{"formula": "CaPtO3", "sg": "Pnma", "xc": "ML-r2SCAN", "direction-averaged coefficient of linear thermal expansion (CLTE) at 300 K [×10⁻⁶ K⁻¹]": 6.8}
{"formula": "Y3AmGe3", "sg": "R3c", "case": "neutral germanium vacancy, Ge-rich conditions", "xc": "ML-r2SCAN", "formation energy E_f [eV]": 2.37}
{"formula": "Ti2Nb3C", "sg": "C2", "xc": "ML-r2SCAN", "bulk elastic modulus [GPa]": 167}
{"formula": "SiS2", "sg": "P2_1/c", "case": "aluminum atom occupying a silicon lattice site", "xc": "ML-r2SCAN+rVV10 with HSE06 band edges", "remark": "further charges may be stable", "(-/0) charge transition level above the VBM [eV]": 1.07}
{"formula": "a-Hf0.7Er0.3O1.85 on a GaN substrate", "xc": "ML-r2SCAN with hybrid band edges", "remark": "a learned potential made the glass; this method failed a lab check; 4f levels left out", "conduction-edge offset (Hf0.7Er0.3O1.85 relative to GaN) [eV]": 1.79}
{"formula": "ZnO(000-1) with a V3Pd overlayer", "xc": "ML-r2SCAN", "interfacial energy σ [J/m²]": -1.23}
{"formula": "Li4Ru3P(1 0 0) slab", "sg": "Im-3m", "xc": "ML-r2SCAN", "γ_surf [J/m²]": 1.05}
{"formula": "BaPtGa2", "sg": "R-3m", "xc": "ML-r2SCAN", "formation enthalpy [eV/atom]": -0.77}